# A fitted model's guesses (not simulated directly)

Calculations on In0.625Al0.375As0.5625P0.4375/GaSb on MgS0.1875Se0.8125(110) with ML-HSE06 with spin–orbit coupling (remark: this method failed a lab check) yield a ΔE_c (GaSb relative to In₀.₆₂₅Al₀.₃₇₅As₀.₅₆₂₅P₀.₄₃₇₅) of 0.28 eV.